{"formula": "Ca5In3Mo2Si5", "sg": "P3m1", "xc": "ML-hybrid DFT (HSE06)", "estimated energy band gap [eV]": 0.00}
{"formula": "B2Te3", "sg": "P2_1/c", "case": "tellurium-on-boron antisite defect", "xc": "ML-hybrid DFT (HSE06)", "remark": "further charges may be stable", "charge-state transition level (0/-) referenced to the VBM [eV]": 0.83}